| Formula | Space group | System | Functional | κ<sub>L</sub> (isotopically pure) [W/m-K] |
|---|---|---|---|---|
| AlGa<sub>2</sub>BiO<sub>6</sub> | Cmmm | temp. 300 K | ML-r2SCAN | 4.9 |
| K2LaCeTe4 | P2/m | at 300 K | ML-r2SCAN | 2.34 |